Estimates from a network trained on simulations for known or invented materials (not first-principles results).

Calculations on rhombohedral Ni1 O6 Sb1 Sc2 [R$\bar{3}$] with ML-r2SCAN+U yield a m$_{h}$ of 6 m0. Calculations on RuInGa2 [P21/c] with ML-r2SCAN+rVV10 yield a m$_{h}$ of 0.4 m0.